## SrCa2AlO4F (space group P2)
ML-r2SCAN+U results
remark: without LO-TO splitting
highest optical phonon frequency at Γ: 791 cm-1

## Ba2HfO2SeTe (space group I4/mmm)
ML-r2SCAN meta-GGA results
remark: without LO-TO splitting
highest optical phonon frequency at Γ: 496 cm-1

## AlCd3O12Ti3Y (space group R-3)
ML-HSE06 hybrid DFT results
remark: without LO-TO splitting
highest optical phonon frequency at Γ: 785 cm-1

## Ta6Ni16B7 (space group Fm-3m)
ML-r2SCAN meta-GGA results
remark: without LO-TO splitting
highest optical phonon frequency at Γ: 625 cm-1

## CdGeTe2 (space group P3m1)
ML-r2SCAN+rVV10 results
remark: without LO-TO splitting
highest optical phonon frequency at Γ: 171 cm-1

## KCl (space group Fm-3m)
ML-r2SCAN meta-GGA results
remark: without LO-TO splitting
highest optical phonon frequency at Γ: 146 cm-1

## Ga2SbAs (space group I-42d)
ML-r2SCAN+rVV10 results
remark: without LO-TO splitting
highest optical phonon frequency at Γ: 256 cm-1

## dibismuth trimolybdenum dodecaoxide (space group Pba2)
ML-r2SCAN meta-GGA results
remark: without LO-TO splitting
highest optical phonon frequency at Γ: 982 cm-1

## Cs2Nb4O11 (space group P21)
ML-r2SCAN meta-GGA results
remark: without LO-TO splitting
highest optical phonon frequency at Γ: 923 cm-1

## AgHg2MgTe4 (space group I-42m)
ML-r2SCAN+rVV10 results
remark: without LO-TO splitting
highest optical phonon frequency at Γ: 235 cm-1

## Al3Cd3Cu4GaSe2Te9 (space group Cm)
ML-r2SCAN+rVV10 results
remark: without LO-TO splitting
highest optical phonon frequency at Γ: 350 cm-1

## LaMnO13P2V3 (space group R3)
ML-r2SCAN+U results
remark: without LO-TO splitting
highest optical phonon frequency at Γ: 1039 cm-1

## Cl3H4NPb (space group C2)
ML-r2SCAN+rVV10 results
remark: without LO-TO splitting
highest optical phonon frequency at Γ: 3190 cm-1

## As12Ca7Ga7SbSr3 (space group Cc)
ML-r2SCAN+rVV10 results
remark: without LO-TO splitting
highest optical phonon frequency at Γ: 276 cm-1

## CI2N2Sr2 (space group C2/m)
ML-r2SCAN+rVV10 results
remark: without LO-TO splitting
highest optical phonon frequency at Γ: 2059 cm-1

## Ag3NbSSe3 (space group R3m)
ML-r2SCAN+rVV10 results
remark: without LO-TO splitting
highest optical phonon frequency at Γ: 375 cm-1